Surrogate-model predictions (not simulated directly).

P63/mmc GaSe(0001) on P63/mmc CuAlO2(10-10) was studied in ML-r2SCAN+rVV10 with HSE06 band edges, where its valence band offset of GaSe with respect to CuAlO₂ equals 0.70 eV. Within ML-r2SCAN+rVV10 with HSE06 band edges, the LiZnN(100) [F-43m]/InGaP₂(100) [P-4m2] [zincblende (110)] heterointerface, lattice match 2 is found to have a valence band offset of LiZnN with respect to InGaP₂ of 0.08 eV. Within ML-r2SCAN+rVV10 with HSE06 band edges, the CuInSe₂(101) [I-42d]/La₂O₂Se(0001) [P-3m1] heterointerface, lattice match 2 is found to have a valence band offset of CuInSe₂ with respect to La₂O₂Se of 0.17 eV. Within ML-r2SCAN+rVV10 with HSE06 band edges, the SnTe(100) [Fm-3m]/SrTiO₃(110) [Pm-3m] heterointerface, lattice match 2 is found to have a valence band offset of SnTe with respect to SrTiO₃ of 3.23 eV. Pnma PbBi2S4(001) on P-43m Cu3VSe4(100) was studied in ML-r2SCAN+rVV10 with HSE06 band edges, where its valence band offset of PbBi₂S₄ with respect to Cu₃VSe₄ equals -0.66 eV. Within ML-r2SCAN+rVV10 with HSE06 band edges, Fm-3m KBr(100) on I-42d CuGaS2(110) is found to have a valence band offset of KBr with respect to CuGaS₂ of -1.87 eV. the BaSnF₆(10-10) [R-3]/BaTiF₆(10-10) [R-3m] heterointerface was studied in ML-r2SCAN+rVV10 with HSE06 band edges, where its valence band offset of BaSnF₆ with respect to BaTiF₆ equals -0.39 eV. Within ML-r2SCAN+rVV10 with HSE06 band edges, the La₂O₂Se(01-11) [P-3m1]/Bi₂TeO₆(010) [Cmce] heterointerface is found to have a valence band offset of La₂O₂Se with respect to Bi₂TeO₆ of 1.50 eV. Within ML-r2SCAN+rVV10 with HSE06 band edges, the KNbO₃(010) [Amm2]/Cu₂GeSe₃(010) [Cc] heterointerface is found to have a valence band offset of KNbO₃ with respect to Cu₂GeSe₃ of -3.22 eV. Within ML-r2SCAN+rVV10 with HSE06 band edges, the K₂HgO₂(001) [I4/mmm]/La₂Zr₂O₇(110) [Fd-3m] heterointerface is found to have a valence band offset of K₂HgO₂ with respect to La₂Zr₂O₇ of 0.99 eV. Within ML-r2SCAN+rVV10 with HSE06 band edges, P4/mmm K2PdCl4(001) on C2/c BiVO4(010) is found to have a valence band offset of K₂PdCl₄ with respect to BiVO₄ of 1.69 eV. Immm RbO(011) on Pnma LaFeO3(100) was studied in ML-r2SCAN+rVV10 with HSE06 band edges, where its valence band offset of RbO with respect to LaFeO₃ equals 1.79 eV. the LaInO₃(100) [Pnma]/BaZnO₂(01-12) [P3₁21] heterointerface was studied in ML-r2SCAN+rVV10 with HSE06 band edges, where its valence band offset of LaInO₃ with respect to BaZnO₂ equals -0.55 eV. the ScVO₄(110) [I4₁/amd]/MgO(100) [Fm-3m] heterointerface was studied in ML-r2SCAN+rVV10 with HSE06 band edges, where its valence band offset of ScVO₄ with respect to MgO equals -1.63 eV. the CsS(101) [Immm]/HfO₂(100) [P4₂/nmc] heterointerface was studied in ML-r2SCAN+rVV10 with HSE06 band edges, where its valence band offset of CsS with respect to HfO₂ equals 1.63 eV. Within ML-r2SCAN+rVV10 with HSE06 band edges, the RuSe₂(100) [Pa-3]/Ca₃PN(100) [Pm-3m] heterointerface, lattice match 3 is found to have a valence band offset of RuSe₂ with respect to Ca₃PN of -1.14 eV. Within ML-r2SCAN+rVV10 with HSE06 band edges, the Al₄CO₄(010) [Cmc2₁]/Ag₃PS₄(010) [Pmn2₁] heterointerface is found to have a valence band offset of Al₄CO₄ with respect to Ag₃PS₄ of -1.91 eV. the BAs(110) [F-43m]/InGaAs₂(112) [P-4m2] [zincblende (110)] heterointerface, lattice match 4 was studied in ML-r2SCAN+rVV10 with HSE06 band edges, where its valence band offset of BAs with respect to InGaAs₂ equals 0.17 eV. Within ML-r2SCAN+rVV10 with HSE06 band edges, the Ag₂GeO₃(010) [P2₁2₁2₁]/SnF₃(100) [Fm-3m] heterointerface is found to have a valence band offset of Ag₂GeO₃ with respect to SnF₃ of 1.14 eV. the ZrOS(110) [P2₁3]/LaYO₃(001) [Pnma] heterointerface, lattice match 3 was studied in ML-r2SCAN+rVV10 with HSE06 band edges, where its valence band offset of ZrOS with respect to LaYO₃ equals 0.79 eV. the ZrO₂(100) [P4₂/nmc]/AgInO₂(01-12) [R-3m] heterointerface was studied in ML-r2SCAN+rVV10 with HSE06 band edges, where its valence band offset of ZrO₂ with respect to AgInO₂ equals -1.23 eV. Within ML-r2SCAN+rVV10 with HSE06 band edges, Pnna GeAsSe(001) on Fm-3m KI(100) is found to have a valence band offset of GeAsSe with respect to KI of 0.03 eV. the InSe(0001) [P-6m2]/LaAlO₃(10-11) [R-3c] heterointerface was studied in ML-r2SCAN+rVV10 with HSE06 band edges, where its valence band offset of InSe with respect to LaAlO₃ equals 1.47 eV. Within ML-r2SCAN+rVV10 with HSE06 band edges, P-3m1 CaCd2P2(10-11) on Fm-3m NaCl(100) is found to have a valence band offset of CaCd₂P₂ with respect to NaCl of 3.91 eV. Within ML-r2SCAN+rVV10 with HSE06 band edges, P41212 MgAs4(100) on Imma Zn2SnO4(011) [spinel (111)] is found to have a valence band offset of MgAs₄ with respect to Zn₂SnO₄ of 2.26 eV. P212121 BaSiO3(001) on I4/mmm Sr2TiO4(001) was studied in ML-r2SCAN+rVV10 with HSE06 band edges, where its valence band offset of BaSiO₃ with respect to Sr₂TiO₄ equals -1.42 eV. the CdO(100) [Fm-3m]/CsCl(100) [Pm-3m] heterointerface, lattice match 3 was studied in ML-r2SCAN+rVV10 with HSE06 band edges, where its valence band offset of CdO with respect to CsCl equals 2.13 eV. the BiGaO₃(001) [Pcca]/SrTiO₃(110) [Pm-3m] heterointerface, lattice match 2 was studied in ML-r2SCAN+rVV10 with HSE06 band edges, where its valence band offset of BiGaO₃ with respect to SrTiO₃ equals 0.63 eV. Within ML-r2SCAN+rVV10 with HSE06 band edges, the Si(111) [Fd-3m]/Na₂Te(111) [Fm-3m] heterointerface is found to have a valence band offset of Si with respect to Na₂Te of 1.37 eV. Within ML-r2SCAN+rVV10 with HSE06 band edges, the SrZrO₃(001) [Pnma]/BaSe(100) [Fm-3m] heterointerface, lattice match 2 is found to have a valence band offset of SrZrO₃ with respect to BaSe of -1.96 eV. Within ML-r2SCAN+rVV10 with HSE06 band edges, Fd-3m Y2Ti2O7(110) on Pmc21 ScAlN2(010) [wurtzite (10-10)] is found to have a valence band offset of Y₂Ti₂O₇ with respect to ScAlN₂ of -2.06 eV. the Ar(100) [Fm-3m]/SnO(001) [P4/nmm] heterointerface was studied in ML-r2SCAN+rVV10 with HSE06 band edges, where its valence band offset of Ar with respect to SnO equals -6.57 eV.